We used a machine-learned model to estimate what the named method would give for every value below; these are not calculations or measurements. Some random noise has been added.

If ML-HSE06 is used for a vanadium atom occupying a silicon lattice site complexed with a ruthenium atom occupying a silicon lattice site in zinc blende SiGe (#216, chemically ordered alloy), the resulting binding energy (positive if they attract) (between neutral defects) is 0.8 eV.
When Sn(100) bonded to matlockite-type LaOBr(001) with Cl at 6.8 atoms per nm² in between (remark: this method failed a lab check: a work of adhesion's change between two substrates) is treated with ML-r²SCAN+rVV10, the relaxed separation work is about 0.4 J m-2.
Modelling the Au adatom in the first coordination shell of Zn occupying one Te site in MoTe₂ monolayer with ML-HSE06, one finds that the binding energy (drop in energy from two distant neutral defects to one neutral pair) is 1.67 eV.
Here the relaxed separation work for TiN(001) on ZrO₂(210) (polar orthorhombic hafnia type) with 7.8 Cr atoms per square nanometre trapped beneath the film (remark: not checked against measurements) is given by ML-r2SCAN as 1.7 J m-2.
The table lists the ML-r²SCAN+rVV10 relaxed work of adhesion for an overlayer of W(110) on X1 oxyorthosilicate-type La₂SiO₅(1̄01) with 9.7 atoms/nm² of F at the buried interface (remark: this method failed a lab check: a work of adhesion's change between two substrates) as 1.38 J m-2.
At the ML-HSE06 level, the binding energy (positive = bound) for neutral defects for a substitutional nickel impurity at the aluminum site adjacent to an interstitial zirconium atom in rhombohedral LaAlO₃ (R3̄c, #167) is 8.08 eV.
Note on the vacancy-centred N2V cluster in diamond cubic Si with an interstitial F atom attached: capture energy (drop in energy on adding one neutral interstitial to the neutral cluster) with ML-HSE06 is about 2.9 eV.
Within the ML-r2SCAN approximation, the interface segregation energy for Nb at an interstitial site at the junction of ZrGe₂ (C49) and Ge(111) (remark: an idealized interface) takes the value -2.5 eV.
If ML-r²SCAN+rVV10 is used for Si-terminated X1 oxyorthosilicate-type La₂SiO₅(010) coated with Ru(0001), with 11.3 Mg atoms per square nanometre at the boundary (remark: this method failed a lab check: a work of adhesion's change between two substrates), the resulting separation energy per unit area (after relaxation, impurity kept on the side that minimizes the energy) is 1.4 J m-2.
Modelling the interface between Ni(111) and rutile-type RuO₂(110) containing S at a coverage of 0.13 ML (remark: not checked against measurements) with ML-r2SCAN, one finds that the relaxed separation work is 0.8 J m-2.
For As substituting for Si at the buried interface of YNi-covered Si(001) (remark: an idealized interface), ML-r2SCAN gives the segregation energy (dopant energy at the best interface site minus that inside the semiconductor) as -1.3 eV.
The ML-r2SCAN result for the dopant segregation energy of the Ti_i defect at the interface that Si(001) forms with a-HfTiO₄ (remark: an idealized interface; a learned potential made the glass) is -1.1 eV.
The ML-HSE06 result for the association energy for neutral defects (energy cost of separating the pair) of substitutional B on the Ge site paired with Ru at an interstitial site (B_Ge–Ru_i) in zinc-blende Si0.5Ge0.5 (compositionally ordered alloy) is about 1.2 eV.
The predicted segregation energy for the CaGe₂ (CaSi2 type)/Si(111) heterointerface hosting one As atom in place of a host Si atom (remark: an idealized interface), using ML-r2SCAN, is about -0.88 eV.
We consider N occupying one Si site where ScGe meets Si(001) (remark: an idealized interface), for which the ML-r2SCAN bulk-to-interface segregation energy is -3.4 eV.
Here the binding energy for neutral pair from neutral constituents (positive means attraction) for a Cuᵢ-Crᵢ pair in 4H-SiC is given by ML-HSE06 as 0.8 eV.
